Note: every value here is a machine-learned estimate of the named method's result; none was calculated or measured. Some random noise has been added.

What does ML-predicted r2SCAN give for the segregation energy of the C-on-Si substitution at the interface of Si(001) with an overlayer of amorphous HfTiO4 (remark: an idealized interface; a learned potential made the glass)? -1.02 eV.
With the ML-predicted r2SCAN functional, the segregation energy (negative when the best interface site is more stable than a site inside the semiconductor) for the Ta_i defect where Hf5Si3 meets SiGe(110) (remark: an idealized interface) works out to about -1.6 eV.
The ML-predicted r2SCAN functional places the interface segregation energy for one Pd atom in an interstitial position in the interfacial region of Hf5Si3 (Mn5Si3 type)/Ge(001) (remark: an idealized interface) at -2.1 eV.
In this work, the interface segregation energy (referenced to the dopant inside the semiconductor, negative if the best interface site attracts it) for S at a site normally held by Si at the plane of contact between Ba and SiGe(110) (remark: an idealized interface) at the ML-predicted r2SCAN level is -3.6 eV.
According to ML-predicted r2SCAN, the segregation energy (final minus initial energy as the dopant leaves the semiconductor interior for the best interface site) for C substituting for Si at the junction of HfGe and SiGe(001) (remark: an idealized interface) equals -1.5 eV.
The ML-predicted r2SCAN prediction for the segregation energy (minimum dopant energy over interface sites minus its energy within the semiconductor) of an interstitial Al atom where Ta2Si meets Si(001) (remark: an idealized interface) is -2.4 eV.
According to ML-predicted r2SCAN, the dopant segregation energy (positive if the dopant prefers the semiconductor interior to every interface site) for the S_i defect at the interface of Ge(111) with an overlayer of CoSi2 (fluorite type) (remark: an idealized interface) equals about -1.0 eV.
ML-predicted r2SCAN solute segregation energy (energy with the dopant at its preferred interface site less that with it in the semiconductor) for the Ge_Si substitutional defect placed at the Cr (bcc)-on-Si(111) interface (remark: an idealized interface): about -0.23 eV.
Evaluating the best-site segregation energy (interface minus semiconductor interior) for the Nb interstitial at the interface of Si(110) with an overlayer of EuSi2 (remark: an idealized interface) with ML-predicted r2SCAN gives -3.3 eV.
The short answer is that the ML-predicted r2SCAN segregation energy (negative when the best interface site is more stable than a site inside the semiconductor) for a single P atom replacing Ge at the Ge(111) face beneath a layer of Yb3Ge5 (remark: an idealized interface) is -1.4 eV.
Note that the ML-predicted r2SCAN bulk-to-interface segregation energy for an interface between amorphous TiZrO4 and Ge(001) containing Be on a host lattice site (remark: an idealized interface; a learned potential made the glass) is -1.9 eV.
Note that the ML-predicted r2SCAN solute segregation energy (energy with the dopant at its preferred interface site less that with it in the semiconductor) for C at an interstitial site at the interface of Ge(110) with an overlayer of YIn (remark: an idealized interface) is -2.5 eV.
We consider the B interstitial at the junction of YB2 and Si(001) (remark: an idealized interface), for which the ML-predicted r2SCAN segregation energy (minimum dopant energy over interface sites minus its energy within the semiconductor) is -3.52 eV.
The ML-predicted r2SCAN value of the dopant segregation energy (positive if the dopant prefers the semiconductor interior to every interface site) for Sb occupying one Si site at the Si(111) face beneath a layer of Rh (remark: an idealized interface) is -0.7 eV.
Within the ML-predicted r2SCAN approximation, the interfacial segregation energy (energy at the preferred interface site, taking the semiconductor interior as zero) for Ge at a site normally held by Si at the interface of Si(001) with an overlayer of TaMoN (relaxed from COD 1525430) (remark: an idealized interface) takes the value -0.1 eV.
With ML-predicted r2SCAN, the segregation energy per atom (most stable interface position minus a position inside the semiconductor) for the W interstitial at the buried interface of Sr5Ge3-covered SiGe(001) (remark: an idealized interface) is about -1.1 eV.
What does ML-predicted r2SCAN give for the energy of segregation (dopant at the optimal interface site minus dopant in the semiconductor) of Be occupying one Si site at the junction of CoSi2 and SiGe(001) (remark: an idealized interface)? -0.38 eV.
With exchange and correlation described by ML-predicted r2SCAN, the segregation energy (final minus initial energy as the dopant leaves the semiconductor interior for the best interface site) for the Si-on-Ge substitution at the interface of Ge(001) with an overlayer of amorphous La0.6Al0.4O1.5 (remark: an idealized interface; a learned potential made the glass) is about -2.1 eV.
